Rough figures, taken from calculations and perturbed at random

| formula | symmetry | case | functional | remark | result |
|---|---|---|---|---|---|
| Ga1 N1 | - | complex of substitutional C on the N site and substitutional In on the Ga site (CN–InGa) | approximate HSE06 | - | binding energy (positive if they attract) (between neutral defects) -0.01 eV |
| cubic Y2O3 | Ia-3, No. 206 | complex of substitutional Al on the Y site and substitutional Hf on the Y site (AlY–HfY) | approximate HSE06 | - | binding energy (positive if they attract) (Fermi level at mid-gap) -0.23 eV |
| low quartz (SiO2) | - | complex of substitutional C on the Si site and a H interstitial defect (C_Si–H_i) | approximate HSE06 | - | binding energy (positive if they attract) (C_Si(0) + H_i(+1) → C_Si–H_i(+1)) 1.01 eV |
| Cd1 Te1 | - | complex of substitutional Ag on the Cd site and a Cd vacancy (AgCd–VCd) | approximate HSE06 | Ag_Cd–v_Cd can rearrange into a lower defect | binding energy (positive if they attract) (Fermi level at the valence band's top) 0.38 eV |